# Values estimated by a neural network for possibly hypothetical materials (not calculations)

ML-r2SCAN+rVV10 gives Pb5Sb2Te8 (C2/m) an elastic modulus of 53 GPa. ML-DFT-r2SCAN gives Fe2Al2SiB6 (Cmmm, orthorhombic) an elastic modulus of 309 GPa. ML-r2SCAN+rVV10 gives BaSc2Hf4Se12 (P-31m, trigonal) an elastic modulus of 48 GPa. ML-DFT-r2SCAN predicts that Zr3Pt3Au2Si (P-62m, hexagonal) has an elastic modulus of 172 GPa. ML-DFT-r2SCAN predicts that Y3Fe2GeBi3S12 (Cc, monoclinic) has an elastic modulus of 53 GPa. ML-r2SCAN+U gives Na3CoO4 (Pmn21) an elastic modulus of 45 GPa. ML-DFT-r2SCAN predicts that Ra4Fe2CrO12 (R3m, rhombohedral) has an elastic modulus of 114 GPa. ML-DFT-r2SCAN predicts that LiCa2NSe (P2/m, monoclinic) has an elastic modulus of 97 GPa.